Estimates, from a fitted model

For each compound: ML-estimated Debye temperature [K]; ML-estimated total thermal conductivity [W/(m K)]; ML-estimated heat of formation [eV/at.]
HfRhP: 379 6.9 -1.30
MgTePbSe: 188 0.69 -0.80
AlVCu2: 364 23 -0.11
Zr2Al0.2Bi0.8C: 345 14 -0.87
Re0.52Mo0.48: 376 35 0.01
Cd2Sn: 176 38 -0.01
PrRu4I12: 135 0.68 -0.53
RbCaBi: 163 1.4 -0.82
EuNi4P2: 350 11 -0.80
tetragonal Ti2MnAs2 [#139]: 367 4.5 -0.79
LaCo4As12 [Im-3]: 406 4.3 -0.41
InGePd: 243 28 -0.42
Sr3NiSb2O9: 408 2.7 -2.39
Fe1.57Ni1.43: 425 140 -0.05
FeOs2: 449 56 0.05
K2AgInAs2: 198 1.1 -0.47